Rough figures, taken from calculations and perturbed at random

- WS2 (P63/mmc), Si migration by the interstitial mechanism, bulk 2H, charge +2: approximate DFT-r2SCAN (remark: r2SCAN's barrier changed by -0.11 eV from the smaller supercell to the larger, so it may not be converged in the cell's size) migration barrier (within the (0 0 1) plane) 1.23 eV
- rutile TiO2, interstitial nitrogen diffusion, q=+3: approximate DFT-r2SCAN migration barrier (in all three dimensions) 0.63 eV
- diamond-cubic C, interstitial cobalt diffusion, q=+1, unpaired electrons: 2: approximate DFT-HSE06 migration barrier (in all three dimensions) 1.42 eV
- tetragonal SrTiO3, interstitial magnesium diffusion, q=+2: approximate DFT-r2SCAN migration barrier (in all three dimensions) 0.09 eV
- diamond-cubic Si, interstitial hydrogen diffusion, q=+1: approximate DFT-HSE06 migration barrier (in all three dimensions) 0.32 eV
- HfO2 (P21/c), N migration by the interstitial mechanism, monoclinic, charge +3: approximate DFT-r2SCAN migration barrier (within the (1 0 0) plane) 1.88 eV
- wurtzite GaN, interstitial titanium diffusion, q=+3, unpaired electrons: 1: approximate DFT-r2SCAN migration barrier (within the (0 0 1) plane) 2.06 eV
- rock-salt ZrN, interstitial hydrogen diffusion: approximate DFT-r2SCAN migration barrier (in all three dimensions) 1.77 eV
- GeO2 (P3121), Zn migration by the interstitial mechanism, α-quartz, charge +2: approximate DFT-r2SCAN migration barrier (along [0 0 1]) 0.14 eV
- bcc Nb, Vac_Nb-mediated Ta_Nb diffusion: approximate DFT-r2SCAN migration barrier (in all three dimensions) 0.73 eV
- ZrO2 (P21/c), Li migration by the interstitial mechanism, monoclinic, charge +1: approximate DFT-r2SCAN migration barrier (within the (1 0 0) plane) 0.87 eV
- rhombohedral LiTaO3, Vac_O-mediated F_O diffusion, q=+3: approximate DFT-HSE06 (remark: The guest and the vacancy have formal charges of one sign, so they may repel, and be kept together only by the definition) migration barrier (in all three dimensions) 1 eV
- ZnS (F-43m), Cu migration by the vacancy mechanism, zinc-blende, on Zn's site, paired with a vacancy of Zn, charge -2, unpaired electrons: 1: approximate DFT-HSE06 migration barrier (in all three dimensions) 1.54 eV
- Ni (Fm-3m), Re migration by the vacancy mechanism, fcc, on Ni's site, paired with a vacancy of Ni: approximate DFT-r2SCAN migration barrier (in all three dimensions) 1.95 eV
- SiGe (F-43m), Zr migration by the interstitial mechanism, ordered zinc-blende, charge +1, unpaired electrons: 3: approximate DFT-r2SCAN (remark: If the spin changes on the way, to 1 unpaired electrons, the barrier in r2SCAN could be as low as 1.99 eV; If the spin changes on the way, to 1 unpaired electrons, the barrier in HSE06 could be as low as 2.05 eV) migration barrier (in all three dimensions) 2.21 eV
- rhombohedral LaAlO3, interstitial calcium diffusion, q=+2: approximate DFT-HSE06 migration barrier (along [1 2 -1]) 1.7 eV